All results below come from a machine-learned surrogate that estimates what the named method would give; none is a calculation or measurement. Some random noise has been added.

The table lists the ML-r²SCAN work of separation for Au(001) in contact with rutile-structured SiO2(110) across an interface containing H at a dose of 9.5e14 cm^-2 (remark: not checked against measurements) as 0.1 J m⁻².
The ML-HSE number for the total association energy (energy released when the vacancy and all dopants come together, all species neutral) of a vacancy with one Sb and two Bi on neighbouring lattice sites in diamond cubic Si is about 5.2 eV.
For a system consisting of Sr on Si's site next to interstitial Fe in diamond cubic Si (Fd-3m), the ML-HSE complex binding energy (positive means attraction) for neutral defects is about 2.41 eV.
Note that the ML-HSE binding energy (positive if they attract) (between neutral defects) for oxygen-site phosphorus next to the nickel interstitial (P_O–Ni_i) in O1 Zn1 is 2.10 eV.
The ML-r²SCAN functional places the interfacial segregation energy (energy at the preferred interface site, taking the semiconductor interior as zero) for the Nb3Ge/Si(100) heterointerface hosting the Sc_i defect (remark: an idealized interface) at -2.8 eV.
Evaluating the binding energy (positive if they attract) (between neutral defects) for ruthenium at an interstitial site complexed with boron at an interstitial site (Ruᵢ–Bᵢ) in α-SnO with ML-HSE gives 1.3 eV.
According to ML-r²SCAN, the relaxed separation work (lower of the values for leaving the impurity on the film or on the substrate) for Ru(0001) on LiTaO3(10-10) with 0.42 ML of O where the two meet (remark: not checked against measurements) equals about 0.3 J m⁻².
The ML-HSE prediction for the total binding energy (fully separated minus clustered, neutral charge states throughout) of the SeSV cluster in diamond cubic Si (Fd-3m) is 5.8 eV.
For a system consisting of Ba(110) deposited over Al at 11.3 atoms per nm² on MoC(10-10) (remark: not checked against measurements), the ML-r²SCAN relaxed separation work is about 1.5 J m⁻².
Question: For the Cr_i defect at the interface that Si(110) forms with Gd3Si5 (remark: an idealized interface), what is the segregation energy (energy change on moving the dopant from inside the semiconductor to its most stable interface site) in ML-r²SCAN? Answer: -3.4 eV.
For a single Nb interstitial attached to a complex of one vacancy and three As on adjoining lattice sites in diamond-cubic germanium (Fd-3m), the ML-HSE sequential binding energy (energy with which the preformed neutral cluster holds one further neutral interstitial) is 2.27 eV.
According to ML-r2SCAN+rVV10, the relaxed work of separation (cost per unit area of detaching the film, with the impurity on the more favourable face) for Os(0001) bonded to ZnO(10-10) with 3.0e14 atoms/cm² of C in between (remark: this method failed a lab check: a work of adhesion's change between two substrates) equals 1.7 J m⁻².
When vanadium on Ge's site next to interstitial S in diamond-cubic Ge (Fd-3m) is treated with ML-HSE, the E_b for neutral pair from neutral constituents (positive if bound) is 1.1 eV.
The ML-r²SCAN dopant segregation energy for the Nb3Au/SiGe(100) interface with the Ta interstitial (remark: an idealized interface) is -2.7 eV.
What does ML-HSE give for the binding energy (positive if they attract) (between neutral defects) of the Nb_Si–Ca_Si pair in diamond cubic Si? 3.5 eV.
The dopant segregation energy for an interface between Y5Si3 and Ge(100) containing one S atom in place of a host Ge atom (remark: an idealized interface), according to ML-r²SCAN, is about -3.33 eV.
The ML-HSE functional places the binding energy (positive if they attract) (between neutral defects) for F at an interstitial site complexed with Li at an interstitial site in cubic ZnTe at 2.34 eV.
Using ML-r2SCAN+rVV10, we find that the work of separation for Ir(111) deposited over 1.2e15 Cl atoms per square centimetre on SrF2(110) (remark: this method failed a lab check: a work of adhesion's change between two substrates) is 0.49 J m⁻².
